* MgTiO3 [Cc]: ML-r2SCAN K_0 157 GPa
* Sr2MgUO6 [P21/c], substitutional vanadium impurity at the U site: ML-r²SCAN with HSE06 band edges (remark: further charges may be stable) transition level ε(0/−) measured from the VBM 1.39 eV
* Zr2Pd3Au2 [C2/m]: ML-r2SCAN estimated band-gap energy 0.00 eV
* (12-32) MnBaF6 surface [R-3], from the bulk band edges: ML-HSE06 ionization potential (IP) 10.53 eV
* Th2Ir2Hg [Cmmm]: ML-r2SCAN estimated band-gap energy 0.00 eV
* Mg(0001) (P63/mmc)/Ca2GeO4(100) (Pnma) interface: ML-r²SCAN+rVV10 (remark: this method failed a lab check) ideal work of separation 0.63 J m⁻²
* LiMg2Al2PTe4 [P21], (130) surface: ML-r2SCAN ionization potential (IP) 5.68 eV
* amorphous Hf58Si31La11 oxide: ML-r²SCAN with HSE06's shift (remark: a learned potential made the glass; this method failed a lab check) estimated E_Tauc 5.83 eV
* (201) KNaPrTaO5 surface [P4/nmm], from the bulk band edges: ML-r2SCAN (remark: 4f levels left out) ionization potential (IP) 4.86 eV
* LaPTe [P-4n2], P and Te on each other's sites, charge: 0: ML-r²SCAN+rVV10 energy required to interchange two atoms on nearby lattice sites 0.92 eV
* bilayer TaRhTe4: ML-r²SCAN+rVV10 (remark: this method failed a lab check) W_sep 0.356 J m⁻²
* YCu5/Si(111), with interfacial Ag: ML-r2SCAN interfacial energy per unit area (γ_int) 0.44 J m⁻²
* Tl2FeNpO6 [C2/m]: ML-r²SCAN+U E_form -1.88 eV per atom
* IrAl3 [C2/m]: ML-r2SCAN electron-phonon resistivity at 300 K 37.3 μΩ cm
* In(101) on LiCl(110) (rock salt structure): ML-r²SCAN+rVV10 (remark: this method failed a lab check) ideal work of separation 0.30 J m⁻²
* (113) Gd6Be2ZnTe12 surface [P4/nmm]: ML-r2SCAN vacuum work function 4.60 eV
* Sr2NbMoO6 [I4/m]: ML-HSE06 ε_inf 5.70
* CaY2AlO5Cl [P4/nmm]: ML-HSE06 estimated band-gap energy 5.11 eV
* Y3Mg8TiSe9N3 [P-3m1]: ML-r2SCAN K_0 80 GPa
* MgInSbTe [R3m], substitutional C impurity at the Sb site: ML-HSE06 (remark: further charges may be stable) transition level ε(0/−) measured from the VBM 0.03 eV
* Be4B/InP(110): ML-r²SCAN with HSE06 band edges (remark: this method failed a lab check) n-SBH 0.02 eV
* Ca3Ti2O7(110) (Cmc21)/Lu2O3(100) (Ia-3) heterojunction: ML-r²SCAN+rVV10 with HSE06 band edges valence-band offset (Ca3Ti2O7 minus Lu2O3) -0.11 eV
* amorphous La16.5Al11.3Si7.1Ta2.6O62.5: ML-HSE06 (remark: a learned potential made the glass) estimated electronic band gap taking tail states into account 5.46 eV
* film of MoSi2(001) (I4/mmm) on CuAlTe2(110) (I-42d): ML-r²SCAN+rVV10 with HSE06 band edges (remark: this method failed a lab check) n-SBH 1.37 eV